Machine-learning estimates, not calculations

Calculations on Ti on Hf's site next to interstitial Hf in baddeleyite-type HfO2 with ML-estimated HSE06 yield a complex binding energy, Ti_Hf(0) + Hf_i(+3) → Ti_Hf–Hf_i(+3) of 1.44 eV.

Calculations on a complex of an extra C atom between lattice sites and an interstitial Li atom at nearest-neighbour separation in diamond cubic Si (Fd-3m) with ML-HSE06 (remark: shallow levels aren't counted) yield a location of ε(0/-1) above the valence band edge of 1.05 eV.

Calculations on La on Ga's site next to Si on Ga's site in monoclinic Ga2O3 with estimated HSE06 yield a neutral-state association energy of 0.16 eV.

Calculations on Al on Zr's site next to Re on Zr's site in baddeleyite (ZrO2) with surrogate HSE06 yield a complex binding energy for total charge -2 of -0.02 eV.

Calculations on the first-neighbour pair formed by an extra F atom between lattice sites and the Zr_Al substitutional defect in α-Al2O3 with ML-HSE06 (remark: shallow levels aren't counted) yield a +2/+1 level, VBM-referenced of 0.24 eV.

Calculations on a complex of N replacing a Si atom and substitutional Zn on the Si sublattice in 4H-SiC with ML-estimated HSE06 (remark: shallow levels aren't counted) yield a ε(+1/0) referenced to the valence band edge of 0.07 eV.

With estimated HSE06, we obtain for the As_O substitutional defect directly beside substitutional N on the O site in α-quartz SiO2 (remark: shallow levels aren't counted) a transition level above valence band (+3/+2) of 0.3 eV.

Calculations on the C_i-H_i complex in diamond-cubic Ge (Fd-3m) with surrogate HSE06 yield a binding energy evaluated at the valence band's top of 1.74 eV.

With ML-HSE06, we obtain for the S_N-W_Al complex in wurtzite AlN (P63mc) (remark: shallow levels aren't counted) a transition level above valence band (+3/+2) of 1.64 eV.